| formula | symmetry | case | method | remark | (+/0) level relative to the valence band maximum [eV] |
|---|---|---|---|---|---|
| monoclinic Ag2Zr4O9 | No. 12 | O self-interstitial (O_i) | ML-r²SCAN with HSE06 band edges | further charges may be stable | 0.7 |